# A fitted model's guesses for possibly hypothetical materials (not calculations)

1. OSc3Zr (Pm-3m): ML-PBEsol density ρ 4.5 g cm⁻³
2. ScTi4C2N2 (I-4m2): ML-r²SCAN+rVV10 E-modulus 390 GPa
3. Ca2Tl2CdSn2Cl12 (P-1): ML-r²SCAN+rVV10 shifted to the HSE06 gap Δn at 589 nm 0.05
4. BiCa2MnO6 (Cmc21): ML-HSE06 largest atomic magnetic moment 1.6 μ_B
5. C6H7ClO4 (Fmm2): ML-r²SCAN+rVV10 average volume per atom 9.7 A^3/atom
6. amorphous Hf71Y29 oxynitride with 25% N: ML-r²SCAN+rVV10 (remark: a learned potential made the glass) mean number of nearest neighbours around a cation 6.1
7. Bi4CrS8 (F-43m): ML-r²SCAN vF,rms 1.4 ×10⁵ m/s
8. Cl6Rb2S (Fm-3m): ML-r²SCAN + spin-orbit coupling conduction-band spin splitting Δc 0 meV
9. Al0.0625Ga0.9375N/In0.3125Al0.6875N on GaN(10−10): ML-HSE06 + spin-orbit coupling predicted energy gap of In0.3125Al0.6875N 3.0 eV
10. Cu2Au4Zn (Cmmm): ML-r²SCAN reflectance at 550 nm 70 %
11. InO4P (P42/mcm), temperature: 300 K: ML-r²SCAN cutoff frequency for 50% of the phonon heat transport 68 cm^-1
12. Fe4Sn3Te3Se11 (R-3m): ML-r²SCAN product of electrical resistivity ρ and carrier mean free path λ 52 ×10⁻¹⁶ Ω m²